Surrogate-model predictions for known or invented materials

* TaTe3Mo2Rh3 [P-1]: ML-r2SCAN elastic modulus c12 64 GPa
* SrCaZr22Ni2 [#156]: ML-r2SCAN elastic modulus c12 50 GPa
* ScHf2CuRu2Zn3 [Amm2]: ML-r2SCAN elastic modulus c12 127 GPa
* CaLaV2O6 [Pm]: ML-r2SCAN+U+rVV10 elastic modulus c12 128 GPa
* PmScSiO5 [#14]: ML-r2SCAN+rVV10 elastic modulus c12 99 GPa
* Hf3TiSb2Ga2 [#156]: ML-r2SCAN elastic modulus c12 82 GPa
* BaMg2Al2Si2 [Immm]: ML-r2SCAN elastic modulus c12 27 GPa
* Ti3CoNi8As5 [#160]: ML-r2SCAN elastic modulus c12 134 GPa